{"compound": "Al0.25Ga0.75As0.625P0.375/In0.125Al0.0625Ga0.8125As0.1875P0.8125 on GaAs(001)", "method": "ML-HSE06+SOC", "remark": "this method failed a lab check", "valence band discontinuity ΔE_v (positive if higher in Al₀.₂₅Ga₀.₇₅As₀.₆₂₅P₀.₃₇₅) [eV]": 0.05}
{"compound": "In₀.₀₆₂₅Al₀.₆₂₅Ga₀.₃₁₂₅As/Ge₀.₆₂₅Si₀.₃₇₅ heterojunction, pseudomorphic on AlP₀.₈₁₂₅Sb₀.₁₈₇₅(110)", "method": "ML-HSE06+SOC", "remark": "this method failed a lab check", "valence band discontinuity ΔE_v (positive if higher in In₀.₀₆₂₅Al₀.₆₂₅Ga₀.₃₁₂₅As) [eV]": -0.57}
{"compound": "Cd₀.₄₃₇₅Zn₀.₅₆₂₅Se/In₀.₃₁₂₅Al₀.₆₈₇₅As₀.₅Sb₀.₅ heterojunction, pseudomorphic on InP(001)", "method": "ML-HSE06+SOC", "remark": "this method failed a lab check", "valence band discontinuity ΔE_v (positive if higher in Zn₀.₅₆₂₅Cd₀.₄₃₇₅Se) [eV]": -1.14}
{"compound": "Al₀.₆₂₅In₀.₃₇₅Sb/MgTe₀.₇₅Se₀.₂₅ heterojunction, pseudomorphic on InP(001)", "method": "ML-HSE06+SOC", "remark": "this method failed a lab check", "valence band discontinuity ΔE_v (positive if higher in In₀.₃₇₅Al₀.₆₂₅Sb) [eV]": 1.49}
{"compound": "In0.3125Al0.6875As0.375P0.625/In0.3125Al0.5625Ga0.125P on GaAs(001)", "method": "ML-HSE06+SOC", "remark": "this method failed a lab check", "valence band discontinuity ΔE_v (positive if higher in In₀.₃₁₂₅Al₀.₆₈₇₅As₀.₃₇₅P₀.₆₂₅) [eV]": 0.13}
{"compound": "Zn₀.₇₅Hg₀.₂₅Te/Hg₀.₆₂₅Cd₀.₁₈₇₅Mg₀.₁₈₇₅S₀.₈₇₅Se₀.₁₂₅ heterojunction, pseudomorphic on In₀.₅₆₂₅Al₀.₄₃₇₅As(001)", "method": "ML-HSE06+SOC", "remark": "this method failed a lab check", "valence band discontinuity ΔE_v (positive if higher in Hg₀.₂₅Zn₀.₇₅Te) [eV]": 1.20}
{"compound": "Ga/GaAs0.6875P0.3125 on Si0.955Ge0.045(110)", "method": "ML-HSE06+SOC", "remark": "this method failed a lab check", "valence band discontinuity ΔE_v (positive if higher in Ga) [eV]": 0.38}
{"compound": "Al₀.₆₈₇₅In₀.₃₁₂₅P/GaP₀.₈₁₂₅As₀.₁₈₇₅ heterojunction, pseudomorphic on GaP(110)", "method": "ML-HSE06+SOC", "remark": "this method failed a lab check", "valence band discontinuity ΔE_v (positive if higher in In₀.₃₁₂₅Al₀.₆₈₇₅P) [eV]": -0.32}
{"compound": "ZnTe₀.₉₃₇₅Se₀.₀₆₂₅/InSb₀.₃₁₂₅P₀.₆₈₇₅ heterojunction, pseudomorphic on In₀.₈₇₅Al₀.₁₂₅As(001)", "method": "ML-HSE06+SOC", "remark": "this method failed a lab check", "valence band discontinuity ΔE_v (positive if higher in ZnSe₀.₀₆₂₅Te₀.₉₃₇₅) [eV]": -0.24}
{"compound": "Ga₀.₅In₀.₅P/Zn₀.₆₈₇₅Mg₀.₃₁₂₅S₀.₈₇₅Se₀.₁₂₅ heterojunction, pseudomorphic on GaAs₀.₂₅Sb₀.₇₅(001)", "method": "ML-HSE06+SOC", "remark": "this method failed a lab check", "valence band discontinuity ΔE_v (positive if higher in In₀.₅Ga₀.₅P) [eV]": 0.96}
{"compound": "Hg₀.₃₁₂₅Zn₀.₆₈₇₅Se₀.₈₇₅Te₀.₁₂₅/ZnTe₀.₃₇₅S₀.₆₂₅ heterojunction, pseudomorphic on InP(001)", "method": "ML-HSE06+SOC", "remark": "this method failed a lab check", "valence band discontinuity ΔE_v (positive if higher in Hg₀.₃₁₂₅Zn₀.₆₈₇₅Se₀.₈₇₅Te₀.₁₂₅) [eV]": -0.14}
{"compound": "Zn0.3125Cd0.6875Te/Cd0.0625Zn0.9375Se on InP(001)", "method": "ML-HSE06+SOC", "remark": "this method failed a lab check", "valence band discontinuity ΔE_v (positive if higher in Zn₀.₃₁₂₅Cd₀.₆₈₇₅Te) [eV]": 1.02}